Learned estimates of DFT results for possibly hypothetical materials (not simulated directly):

- amorphous 57.5Al2O3-19.5Ta2O5-23SiO2 (mol%): ML-DFT-r2SCAN (remark: a learned potential made the glass) estimated bandgap with tail states 3.91 eV
- hexagonal Ca4Ge3O10 (space group P-62c): ML-DFT-r2SCAN isotopically pure average lattice thermal conductivity at 300 K (r2SCAN, BTE) 1.71 W/(m·K)